Surrogate-model predictions

When Re(0001) on MoB2(10−14) (rhombohedral MoB2 structure) is calculated with surrogate r²SCAN+rVV10 (remark: this method has passed no lab check, and failed one on pairs that react), the interfacial work of separation is 4.42 J m⁻².

When HfB12(100) [Fm-3m]/Ba3SnO(110) [Pm-3m] is calculated with surrogate r²SCAN+rVV10, the interfacial work of separation is 1.34 J m⁻².

We ran surrogate r²SCAN+rVV10 on Fd-3m LiZn(111) on Fm-3m K2PtCl6(111) (remark: this method failed a lab check: work of separation) and found that its interfacial work of separation is 1.26 J m⁻².

We ran surrogate r²SCAN+rVV10 on PrB6(111) [Pm-3m]/CaCd2As2(0001) [P-3m1] (remark: this method failed a lab check: work of separation) and found that its interfacial work of separation is 0.78 J m⁻².

When CuS2(100) [Pa-3]/SnTe(100) [Fm-3m] is calculated with surrogate r²SCAN+rVV10 (remark: this method failed a lab check: work of separation), the interfacial work of separation is 0.43 J m⁻².

We ran surrogate r²SCAN+rVV10 on SrMg(100) [Pm-3m]/Ca(100) [Fm-3m] and found that its interfacial work of separation is 1.14 J m⁻².

We ran surrogate r²SCAN+rVV10 on P42/mnm IrO2(100) on F-43m NdPdBi(110) (remark: this method failed a lab check: work of separation) and found that its interfacial work of separation is 3.03 J m⁻².

When P-62m Pt2Ge(10-10) on Pm-3m CsCl(110) is calculated with surrogate r²SCAN+rVV10 (remark: this method failed a lab check: work of separation), the interfacial work of separation is 0.51 J m⁻².

When Al(111) on Al2SiO5(101) is calculated with surrogate r²SCAN+rVV10 (remark: this method failed a lab check: a work of adhesion's change between two substrates), the interfacial work of separation is 0.89 J m⁻².

When Ti6Ge5(011) [Ibam]/KSmS2(10-14) [R-3m] is calculated with surrogate r²SCAN+rVV10 (remark: this method failed a lab check: work of separation), the interfacial work of separation is 1.25 J m⁻².

When ZrSiS(001) [P4/nmm]/TaRu(101) [P4/mmm] is calculated with surrogate r²SCAN+rVV10, the interfacial work of separation is 1.98 J m⁻².

When CuS2(100) [Pa-3]/VNi3(001) [I4/mmm] is calculated with surrogate r²SCAN+rVV10, the interfacial work of separation is 3.85 J m⁻².

We ran surrogate r²SCAN+rVV10 on Cr(110) on KCl(001) (rock salt structure) (remark: this method failed a lab check: a work of adhesion's change between two substrates) and found that its interfacial work of separation is 0.5 J m⁻².

We ran surrogate r²SCAN+rVV10 on SrTl(100) [Pm-3m]/La3TaO7(001) [Cmcm] (remark: this method failed a lab check: work of separation) and found that its interfacial work of separation is 0.71 J m⁻².

When ZrIr3(100) [Pm-3m]/CoPt(101) [P4/mmm] is calculated with surrogate r²SCAN+rVV10, the interfacial work of separation is 4.51 J m⁻².

When MoSe2(0001) [P63/mmc]/AlSb(110) [F-43m] is calculated with surrogate r²SCAN+rVV10, the interfacial work of separation is 0.2 J m⁻².

We ran surrogate r²SCAN+rVV10 on Ti3AlN(110) [Pm-3m]/ScPt(111) [Pm-3m] and found that its interfacial work of separation is 4.09 J m⁻².

We ran surrogate r²SCAN+rVV10 on Fm-3m LaH2(111) on I-42d AgInS2(101) (remark: this method failed a lab check: work of separation) and found that its interfacial work of separation is 1.98 J m⁻².

We ran surrogate r²SCAN+rVV10 on CuAl2(110) [I4/mcm]/Ba2ZnN2(001) [I4/mmm] (remark: this method failed a lab check: work of separation) and found that its interfacial work of separation is 1.55 J m⁻².

We ran surrogate r²SCAN+rVV10 on CuSe2(010) [Pnnm]/AlN(10-10) [P63mc] (remark: this method failed a lab check: work of separation) and found that its interfacial work of separation is 1.2 J m⁻².

We ran surrogate r²SCAN+rVV10 on Im-3m Ta(100) on Pm-3m TmMg(100) and found that its interfacial work of separation is 3.02 J m⁻².

We ran surrogate r²SCAN+rVV10 on P4/nmm WO3(001) on Fm-3m RbCl(100) and found that its interfacial work of separation is 0.16 J m⁻².

When Y2SiO5(10-1) [C2/c]/Sr2NI(0001) [R-3m] is calculated with surrogate r²SCAN+rVV10, the interfacial work of separation is 0.38 J m⁻².

When La(0001) [P63/mmc]/Cu2HgGeS4(110) [I-42m] is calculated with surrogate r²SCAN+rVV10 (remark: this method failed a lab check: work of separation), the interfacial work of separation is 2.56 J m⁻².